Calculated results with some random noise added

Calculations on the Cu–Ba complex (Cu_i–Ba_Hf) in m-hafnium oxide with approximate HSE06 yield a (3-/-) level relative to the valence band maximum of 5.26 eV.